At the ML-r2SCAN level, MnRh2 (0001) [P-3m1, trigonal] shows a vacuum work function of 4.85 eV.

At the ML-r2SCAN+rVV10 level, amorphous Fe-Se-Sb (37 at.% Se and 20 at.% Sb, balance Fe) (remark: a learned potential made the glass) shows a density of 5.99 g/cm^3.

At the ML-r2SCAN level, Na3Mg2ScAl2Bi2Se11 [C2/m, monoclinic] shows an electronic contribution to the dielectric constant from r2SCAN of 7.07.

At the ML-r2SCAN level, Hf2ON2 [C2/m] shows an electron band mass of 0.79 m_0.

According to ML-r2SCAN, the (0001) surface of Nb5Pd3N [P63/mcm] has a vacuum work function of 3.93 eV.

At the ML-r2SCAN level, a neutral Bi vacancy in Zr4MnBi2 [I4/mcm] (Bi-rich) shows a defect formation energy of 3.31 eV.

At the ML-r2SCAN+D3 level, amorphous Se-Ge-S (19 at.% Ge and 8 at.% S, balance Se) (remark: a learned potential made the glass) shows a formation energy of -0.08 eV atom⁻¹.

At the ML-HSE06 + spin-orbit coupling level, Cd0.6875Mg0.3125Te/Hg0.625Mg0.375Te on CdTe(001) (remark: this method failed a lab check) shows a conduction band offset ΔEc (positive if lower in Cd0.6875Mg0.3125Te) of -0.70 eV.

According to ML-r2SCAN, NbMoBN [Cmcm, orthorhombic] has a ρ(300 K) of 34.2 uOhm cm.

At the ML-r2SCAN+rVV10 level, LiRe2ClF16 (102) [I-42m, tetragonal] shows an ionization potential of 9.07 eV.

At the ML-r2SCAN level, Ta2B2N [P-6m2, hexagonal] shows a bulk elastic modulus of 332 GPa.

According to ML-r2SCAN with hybrid band edges, the Sc0.8P0.2O1.7/InAs interface (remark: a learned potential made the glass; this method failed a lab check) has an electron tunneling barrier of 3.87 eV.

At the ML-r2SCAN level, Y3IrB7 (130) [Cmcm, orthorhombic] shows a vacuum work function of 3.59 eV.

According to an ML model of a learned potential, amorphous SiAlTaON (27.7 at.% Si, 5.9 at.% Al, 3.3 at.% Ta, 44.2 at.% O and 18.9 at.% N) has a density of 3.16 g/cm^3.

At the ML-r2SCAN level, FrTa(PO4)2 [Cc, monoclinic] shows a hole effective mass of 7.5 m_0.

At the ML-r2SCAN level, Sr2Ge [Pnma] (at 300 K) shows an isotopically pure κph of 1.18 W/mK.

According to ML-r2SCAN, Hf2Mn2InPbN2 [R3m, rhombohedral] has a predicted VBM–CBM gap of 0.00 eV.

According to ML-r2SCAN, Sr18ZnTi8O36 [C2/m, monoclinic] has a formation energy per atom of -3.20 eV atom⁻¹.

At the ML-r2SCAN+U level, Sr3TiO5 [C2/m, monoclinic] shows a formation energy per atom of -3.25 eV atom⁻¹.

According to ML-r2SCAN+rVV10, BiScO3(010)/Sc2O2S(0001) (remark: this method failed a lab check) has a work of interfacial separation of 1.45 J m⁻².

At the ML-r2SCAN level, amorphous Fe67Co19W14 (remark: a learned potential made the glass) shows a formation energy of 0.21 eV atom⁻¹.

At the ML-r2SCAN+rVV10 level, RhOsSbTeS2 [P21, monoclinic] shows an electron band mass of 0.95 m_0.

According to ML-r2SCAN, YNi2Ga3 [P6/mmm, hexagonal] has a predicted VBM–CBM gap of 0.00 eV.

At the ML-r2SCAN+rVV10 with HSE06 band edges level, Im-3m Ta(110) on R-3m RbLaS2(10-14) (remark: this method failed a lab check) shows an electron Schottky barrier of 0.34 eV.

At the ML-r2SCAN+rVV10 with HSE06 band edges level, the CuPd(110)/scheelite-type PbWO4(101) interface shows an electron Schottky barrier of 2.25 eV.

At the ML-r2SCAN level, SrFe2S4 [I422, tetragonal] shows a formation energy per atom of -1.10 eV atom⁻¹.

At the ML-r2SCAN+rVV10 with HSE06 band edges level, H_i in P2O5 [Pnma, orthorhombic] (in the growth that favours it most) (remark: further charges may be stable) shows a defect formation enthalpy with the Fermi energy at midgap of 1.30 eV.

According to ML-r2SCAN, amorphous Ga42Sb36Y17Ti5 oxynitride with 31% N (remark: a learned potential made the glass) has a predicted bandgap energy with band tails included of 2.38 eV.

At the ML-r2SCAN+rVV10 with HSE06 band edges level, BaAg2(011)/SrSiO3(11-1), coincidence cell 3 (remark: this method failed a lab check) shows an electron Schottky barrier of 1.03 eV.

At the ML-r2SCAN+rVV10 level, the Re(0001)/matlockite-type LaOBr(001) interface (remark: this method failed a lab check) shows a work of separation (WoS) of 0.52 J m⁻².

At the ML-r2SCAN level, CeHf7O16 [P1, triclinic] (remark: without LO-TO splitting) shows a top zone-centre optical mode of 734 cm-1.

At the ML-r2SCAN+rVV10 level, two-layer Zn2Tl2Se5 (remark: this method failed a lab check) shows an interlayer separation energy of 0.344 J m⁻².